# Output of a DFT surrogate for known or invented materials

- AlAs0.875P0.125/In0.6875Al0.3125As, (001) orientation, at the in-plane lattice constant of GaAs: ML-HSE06+SOC (remark: this method failed a lab check) conduction band offset Ec(In0.6875Al0.3125As) − Ec(AlAs0.875P0.125) -0.22 eV
- zirconium (space group P6/mmm), dilute Sn solute: ML-DFT (r2SCAN) solution energy E_sol (elemental solute reference) -1.23 eV
- AgPb2Br5 (space group C2/c): ML-r2SCAN+rVV10 hole mass 1.33 m0
- (211) NaBSe2 surface (space group I-42d): ML-DFT (r2SCAN) surface energy per unit area 0.30 J/m²
- lanthanum oxytelluride (space group I4/mmm), La and Te on each other's sites, charge: 0: ML-DFT (r2SCAN) site-exchange energy for two neighboring atoms 12.07 eV
- germanium in tungsten at 900 K: ML-DFT (r2SCAN) grain-boundary segregation free energy ΔG_seg -1.47 eV
- TlCaBr3 (space group Pnma), (010) surface, from the bulk band edges: ML-r2SCAN+rVV10 E_vac − E_VBM 6.59 eV
- NaC6H3O5Br2·H2O (space group C2): ML-hybrid DFT (HSE06) estimated E_gap 2.54 eV
- ZrIn3Te2PO15 (space group Pna21), Te(i) defect: ML-hybrid DFT (HSE06) (remark: further charges may be stable) (+/0) charge transition level above the VBM 2.82 eV
- BePtSe2 (space group P42/mmc), neutral Se vacancy, Se-rich: ML-DFT (r2SCAN) formation energy 3.45 eV
- Cd2ScNbO6 (space group R3): ML-hybrid DFT (HSE06) estimated E_gap 4.40 eV
- amorphous SiO2/HfO2 with an oxide layer of 75% Al and 25% U: ML-DFT (r2SCAN) (remark: a learned potential made the glass; this method failed a lab check; the HfO2 is largely crystalline) threshold-voltage change (ΔVTH) 0.090 V